Machine-learning estimates for possibly hypothetical materials

BaLa3O3 (C2/m), (Ba_La + La_Ba) defect complex, charge: 0
functional: ML-r²SCAN
formation energy of a close antisite pair: 0.34 eV

melt-quenched amorphous 73.9In2O3-13.9WO3-12.2SnO2 (mol%)
functional: ML-r²SCAN
remark: a learned potential made the glass
ε(0): 17.1